Surrogate-model predictions for materials that may not exist.

Q: What does ML-r2SCAN meta-GGA give for the Ti host with Ca solute at T = 600 K?
A: The free energy of segregation to grain boundaries is -0.32 eV.

Q: What does ML-r2SCAN meta-GGA give for the Pt host with O solute at T = 850 K?
A: The free energy of segregation to grain boundaries is -0.46 eV.

Q: What does ML-r2SCAN meta-GGA give for the Ir host with H solute at T = 700 K?
A: The free energy of segregation to grain boundaries is -0.55 eV.

Q: What does ML-r2SCAN meta-GGA give for the Al host with Mo solute at T = 700 K?
A: The free energy of segregation to grain boundaries is -0.34 eV.

Task: estimate the ML-r2SCAN meta-GGA result for the Mo host with Tl solute at T = 500 K.
Answer: free energy of segregation to grain boundaries -1.38 eV

Task: estimate the ML-r2SCAN meta-GGA result for Ti solute in hcp Co at 650 K.
Answer: free energy of segregation to grain boundaries -0.31 eV

Task: estimate the ML-r2SCAN meta-GGA result for N in Ta at 900 K.
Answer: free energy of segregation to grain boundaries -1.21 eV

Q: What does ML-r2SCAN meta-GGA give for the Ag host with O solute at T = 550 K?
A: The free energy of segregation to grain boundaries is -0.37 eV.